Compound & Symmetry & System & Theory & Result \\
\hline
BaAg8Al4 & I4/mmm & (100) surface & ML-RPBE & DFT-RPBE CO adsorption energy -0.52 eV \\
NaHo4Fe2Te14 & Cmcm & (010) surface & ML-RPBE & RPBE adsorption energy of H 0.67 eV \\
Mg₂BeO₃ & P-62m, #189 & (10-10) slab & an ML model of the study of adsorption in HSE06+D4 (starting from r2SCAN's structures) & E_ads(H) from HSE06+D4 0.73 eV \\
CoRh₄Pt & P4/mmm, #123 & (210) slab & ML-RPBE & DFT-RPBE COOH adsorption energy -0.74 eV \\
Y4Si3Sn & P2/m & (210) surface & ML-RPBE & RPBE adsorption energy of H -0.33 eV \\
V₂MnSi₆ & Fmmm, #69 & (011) slab & ML-DFT-r2SCAN & OH adsorption energy (r2SCAN) -0.99 eV \\
SbAsO₃ & P2₁/c, #14 & (010) slab & an ML model of the study of adsorption in HSE06 (starting from r2SCAN's structures) & Ead of S using HSE06 1.29 eV \\
iron monocarbide & Cmcm, #63 & (010) slab & an ML model of the study of adsorption in HSE06 (starting from r2SCAN+rVV10's structures) & Ead of C using HSE06 2.75 eV \\
Cs3As & P63/mmc & (30-31) surface & ML-DFT-r2SCAN & H₂O adsorption energy (r2SCAN) -0.55 eV \\
Co₂₁In₂B₆ & Fm-3m, #225 & (331) slab & ML-RPBE & RPBE adsorption energy of N -0.61 eV \\
LiSrB₂ & P4/mmm, #123 & (104) slab & an ML model of the study of adsorption in HSE06 (starting from r2SCAN's structures) & Ead of H using HSE06 -0.80 eV \\
SrMg9Si4 & I4/mcm & (001) surface & ML-RPBE & RPBE adsorption energy of H -0.21 eV \\
La3Ag5Zn6 & Immm & (123) surface & an ML model of the study of adsorption in HSE06 (starting from r2SCAN's structures) & Ead of S using HSE06 -2.46 eV \\
Bi₂ZnSnO₆ & P2₁/c, #14 & (100) slab & an ML model of the study of adsorption in HSE06+D4 (starting from r2SCAN's structures) & E_ads(H) from HSE06+D4 0.07 eV \\
FeZn & Pm-3m, #221 & (110) slab & ML-DFT-r2SCAN & NH₃ adsorption energy (r2SCAN) -0.75 eV \\
Co₄Ge₃Se₅ & Pca2₁, #29 & (010) slab & ML-RPBE & RPBE adsorption energy of H -0.07 eV \\
BaZnSe₂ & R3m, #160 & (11-20) slab & ML-DFT-r2SCAN & E_ads(H) from r2SCAN 1.20 eV \\
Cr₄Au & I4/m, #87 & (121) slab & ML-RPBE & RPBE adsorption energy of O -1.46 eV \\
HfCr₅C₄ & C2/m, #12 & (113) slab & ML-RPBE & RPBE adsorption energy of O -1.41 eV \\
Sc₅Ag & P4/mmm, #123 & (100) slab & an ML model of the study of adsorption in HSE06 (starting from r2SCAN's structures) & OH adsorption energy (HSE06) -2.67 eV \\
NaLiHfN₂ & P3m1, #156 & (01-11) slab & ML-RPBE & RPBE adsorption energy of C 3.35 eV \\
YNiGe & P63mc & (11-20) surface & ML-RPBE & DFT-RPBE CH₃ adsorption energy 0.40 eV \\
LaZn₉Ga₆Ir₃ & Cmc2₁, #36 & (010) slab & ML-RPBE & RPBE adsorption energy of H -0.21 eV \\
Ag2BiO3 & Pnna & (010) surface & ML-RPBE & RPBE adsorption energy of N 2.43 eV \\
HoRhIr & Imma, #74 & (011) slab & ML-DFT-r2SCAN & E_ads(S) from r2SCAN -3.22 eV \\
Co8Au2Rh & C2/m & (51-1) surface & ML-RPBE & RPBE adsorption energy of O 0.16 eV \\
Mg₂Au₂In & C2/c, #15 & (100) slab & ML-DFT-r2SCAN & E_ads(H) from r2SCAN 0.01 eV \\
Hf4Bi3 & Pm-3m & (100) surface & ML-DFT-r2SCAN & OH adsorption energy (r2SCAN) -1.97 eV \\
U4Zr4P7 & R3m & (12-32) surface & ML-DFT-r2SCAN & CO adsorption energy (r2SCAN) -1.94 eV \\
CaTi₂VN₄ & P2/c, #13 & (11-1) slab & an ML model of the study of adsorption in HSE06+D4 (starting from r2SCAN's structures) & E_ads(F) from HSE06+D4 -1.83 eV \\
NaRu₂Mg₃ & Cmcm, #63 & (130) slab & ML-RPBE & RPBE adsorption energy of O -1.42 eV \\
TiV₂Pt & Ama2, #40 & (110) slab & an ML model of the study of adsorption in HSE06+D4 (starting from r2SCAN's structures) & E_ads(H) from HSE06+D4 -1.29 eV \\